Machine-learning estimates, not calculations

wurtzite GaN, Ba_Ga substitutional defect as a nearest neighbour of substitutional O on the N site / ML-predicted HSE06 / binding energy (positive if they attract) (Fermi level at the conduction band's bottom) 1.37 eV
litharge-type SnO, 1NN complex of the V_Sn defect with the P_O substitutional defect / surrogate HSE06 / binding energy, neutral complex from neutral partners 1.65 eV
InGaZnO4 in P2/m, In monovacancy immediately neighbouring Na at an interstitial site, an ordered alloy / ML-HSE06 / E_B (neutral) 3.11 eV
Hf0.5Zr0.5O2 in hafnia's polar orthorhombic form, with Hf and Zr in alternate (001) planes, 1NN complex of substitutional C on the O site with Fe on the Zr sublattice / ML-predicted HSE06 / binding energy (positive if they attract) (C_O(-2) + Fe_Zr(-2) → C_O–Fe_Zr(-4)) -0.47 eV
4H-SiC, nearest-neighbour configuration of the H interstitial and a single Sc atom replacing Si / ML-HSE06 / binding energy (positive if they attract) (Fermi level at the conduction band's bottom) -0.02 eV
quartz-type GeO2, B on Ge's site next to Zr on Ge's site / ML-predicted HSE06 / binding energy (positive if they attract) (B_Ge(+1) + Zr_Ge(0) → B_Ge–Zr_Ge(+1)) 0.73 eV
monoclinic HfO2, Na at a site normally held by Hf as a nearest neighbour of one In atom in place of a host Hf atom / ML-HSE06 / energy lowering upon pairing, In_Hf(-1) + Na_Hf(+1) → In_Hf–Na_Hf(0) 0.7 eV
zinc-blende InP, Na_In-S_P pair / ML-HSE06 / association energy for Na_In(-2) + S_P(+1) → Na_In–S_P(-1) 1.1 eV
diamond cubic Si, Ag on Si's site next to a vacancy of Si / estimated HSE06 / complex binding energy with E_F at mid-gap 3.18 eV
Si2N2O in Cmc21, Ga on Si's site next to interstitial Na / surrogate HSE06 / energy released by the reaction Ga_Si(-1) + Na_i(+1) → Ga_Si–Na_i(0) 1.03 eV
alpha-Ge, Zn on the Ge sublattice and B at a site normally held by Ge side by side / ML-predicted HSE06 / binding energy (positive if they attract) (Fermi level at mid-gap) -0.6 eV
cubic BAs in F-43m, one Ti atom in place of a host B atom with S occupying one As site as its nearest neighbour / estimated HSE06 / binding energy for S_As(+1) + Ti_B(0) + e⁻ → S_As–Ti_B(0) 1.09 eV
monoclinic zirconium(IV) oxide in P21/c, H interstitial adjacent to the vanadium interstitial / surrogate HSE06 hybrid DFT / binding energy (> 0 is attractive) for H_i^-1 + vanadium_i^-1 -> (H_i-vanadium_i)^-2 0.29 eV
wurtzite AlN, Si on Al's site next to Ta on Al's site / estimated HSE06 / Fermi-level-dependent binding energy at the conduction band's bottom 1.37 eV
zinc-blende GaAs, Cl on As's site next to In on Ga's site / surrogate HSE06 / complex binding energy, Cl_As(+2) + In_Ga(0) → Cl_As–In_Ga(+2) 0.2 eV
α-quartz SiO2, B on Si's site next to Y on Si's site / ML-HSE06 / binding energy (attraction positive) for B_Si(-1) + Y_Si(-1) → B_Si–Y_Si(-2) -0.58 eV
theta-Al2O3 in C2/m, Zn_Al substitution beside gallium in place of one oxygen atom / ML-predicted HSE06 / binding energy (positive if they attract) (Ga_O(-1) + Zn_Al(-1) → Ga_O–Zn_Al(-2)) -0.38 eV
rhombohedral LaAlO3 in R-3c, Na on La's site next to Ti on La's site / ML-estimated HSE06 / binding energy (positive if they attract) (Fermi level at the conduction band's bottom) -0.15 eV
β-Ga2O3, one Sc atom in place of a host Ga atom directly beside F at a site normally held by O / estimated HSE06 / binding energy (positive if they attract) (F_O(+1) + Sc_Ga(0) → F_O–Sc_Ga(+1)) 0.08 eV
hexagonal La2O3, C in place of one La atom next to N replacing an O atom / ML-HSE06 / binding energy (positive if they attract) (C_La(+1) + N_O(+7) → C_La–N_O(+8)) 1.64 eV
rutile SnO2 in P42/mnm, 1NN complex of the B-on-Sn substitution with the N_i defect / ML-HSE06 / association energy for B_Sn(-1) + N_i(+1) → B_Sn–N_i(0) 1.94 eV
In0.5Ga0.5As, with In and Ga in alternate (001) planes (the real alloy is mostly random), complex of substitutional S on the As sublattice and Y at an In site / ML-predicted HSE06 / binding energy for S_As(+1) + Y_In(0) → S_As–Y_In(+1) 0.2 eV
bulk hexagonal BN, single Ca atom replacing B next to the B_N substitutional defect / estimated HSE06 / binding energy (positive if they attract) (B_N(0) + Ca_B(-1) → B_N–Ca_B(-1)) 0.92 eV
zinc-blende SiGe in F-43m, F_i-Li_i complex, an ordered alloy / ML-HSE06 / binding energy when E_F lies at the valence band's top -0.04 eV